Q: What does ML-r2SCAN+rVV10 give for Pm-3m MgPd(110) on I41/a CaWO4(001) (remark: this method failed a lab check)?
A: The work of separation is 0.7 J m⁻².

Q: What does ML-r2SCAN+rVV10 give for MgIn₂S₄(100)/YCuO₂(112̄0) (remark: this method failed a lab check)?
A: The work of separation is 1.1 J m⁻².

Task: estimate the ML-r2SCAN+rVV10 result for In₄Sn₃O₁₂(011̄)/SnS₂(0001) (remark: this method failed a lab check).
Answer: work of separation 0.4 J m⁻²

Q: What does ML-r2SCAN+rVV10 give for I41/amd ScVO4(100) on F-43m SiC(110) (remark: this method failed a lab check)?
A: The work of separation is 2.0 J m⁻².

Task: estimate the ML-r2SCAN+rVV10 result for MgAu(111)/PtS₂(0001) (remark: this method failed a lab check).
Answer: work of separation 1.0 J m⁻²

Task: estimate the ML-r2SCAN+rVV10 result for NdSb(100)/Cu₃Au(100), lattice match 2 (remark: this method failed a lab check).
Answer: work of separation 2.0 J m⁻²

Task: estimate the ML-r2SCAN+rVV10 result for PdCoO₂(011̄2)/BaAg₂(011) (remark: this method failed a lab check).
Answer: work of separation 1.7 J m⁻²

Task: estimate the ML-r2SCAN+rVV10 result for R-3m Ca2PI(10-14) on Pnma Sb2S3(100) (remark: this method failed a lab check).
Answer: work of separation 0.5 J m⁻²